| compound | space group | method | magnitude of the hydrostatic piezoelectric coefficient dh [pC/N] |
|---|---|---|---|
| OsSeS | Pmn21 | ML-r²SCAN+rVV10 and r²SCAN | 0.35 |
| NiCd2P2 | P3m1 | ML-DFT (r2SCAN) | 3.28 |
| Mn8MgP6O24 | P321 | ML-r²SCAN+U and HSE06 | 0.10 |
| Na2NbSiHgS6 | Pmn21 | ML-DFT (r2SCAN) | 3.95 |
| BiSbPt2W2 | F-43m | ML-DFT (r2SCAN) | 0.00 |
| KSbSiSe4 | P21 | ML-r²SCAN+rVV10 and r²SCAN | 8.21 |
| Gd2AlAgBi2S8 | Cmc21 | ML-DFT (r2SCAN) | 6.81 |
| Sr3RaSb2O | I4mm | ML-r²SCAN+rVV10 and r²SCAN | 10.11 |
| In2Be5Te8 | I-4m2 | ML-r²SCAN+rVV10 and r²SCAN | 0.12 |
| Ga2Li2TeS3 | C2 | ML-DFT (r2SCAN) | 0.58 |
| SnC | P3m1 | ML-DFT (r2SCAN) | 0.80 |
| NiNb2O6 (nickel niobate) | P321 | ML-r²SCAN+U and HSE06 | 0.08 |
| CaP2O6 | P212121 | ML-DFT (r2SCAN) | 0.01 |
| Mg5SeS4 | P3m1 | ML-DFT (r2SCAN) | 1.05 |
| In2Cd5Te8 | I-4m2 | ML-r²SCAN+rVV10 and r²SCAN | 0.00 |
| TmH3N3O6 | R3m | ML-DFT (r2SCAN) | 1.53 |